Estimates from a network trained on simulations (not calculations)

With ML-hybrid DFT (HSE06), we obtain for GaGe2Rh3O10 (space group C2/c) an optical permittivity ε_opt of 4.92.

Calculations on C12H22Co5O14 (space group P-1) with ML-r2SCANh yield an optical permittivity ε_opt of 2.65.

Calculations on Nb3Ba2CsO10 (space group C2/c) with ML-hybrid DFT (HSE06) yield an optical permittivity ε_opt of 3.98.

With ML-DFT (r2SCAN), we obtain for Mg2Na2O3 (space group R-3m) a r2SCAN high-frequency relative permittivity of 2.82.